# Approximate values from a learned model (not first-principles results)

CO6PdSr2 [I4/mmm, #139] by ML-HSE → estimated energy band gap 1.68 eV